Estimated by a model fitted to DFT

Hf2S(10-12) on top of Hf2Si(001) by surrogate r2SCAN+rVV10 -> W_sep 3.4 J m-2
P4/mmm TiAlN2(110) [rock salt (100)] on I4/mmm Ca4Bi2O(001) by surrogate r2SCAN+rVV10 (remark: this method failed a lab check: work of separation) -> W_sep 0.7 J m-2
YSe(100) on top of cubic CsPbBr3(100) by surrogate r2SCAN+rVV10 (remark: this method failed a lab check: work of separation) -> W_sep 0.8 J m-2
Cu3Al(001) on top of YMg(100) by surrogate r2SCAN+rVV10 -> W_sep 2.6 J m-2
CuZn(110)/Ta2C(01−12) by surrogate r2SCAN+rVV10 (remark: this method has passed no lab check, and failed one on pairs that react) -> W_sep 3.4 J m-2
TiSi2(001) [Cmcm] on top of ZnGeN2(100) by surrogate r2SCAN+rVV10 (remark: this method failed a lab check: work of separation) -> W_sep 2 J m-2
Ta2B(101) on top of WC(10-10) by surrogate r2SCAN+rVV10 -> W_sep 4.9 J m-2
InVO4(001) on top of LaOCl(001) by surrogate r2SCAN+rVV10 -> W_sep 0.8 J m-2
Fm-3m Rh(110) on I41md NbP(103) by surrogate r2SCAN+rVV10 -> W_sep 4.2 J m-2
NbRu(101) on top of Li(110) by surrogate r2SCAN+rVV10 -> W_sep 2.2 J m-2
cubic TaN(100) on top of PbSe(100) by surrogate r2SCAN+rVV10 (remark: this method failed a lab check: work of separation) -> W_sep 1.5 J m-2
Cmcm InI(111) on Fm-3m Na2O(111) by surrogate r2SCAN+rVV10 -> W_sep 0.4 J m-2